Learned estimates of DFT results for materials that may not exist (not first-principles results):

Within ML-r2SCAN, SrPt2InGe (P4/nmm) is found to have a predicted band gap of 0.0 eV.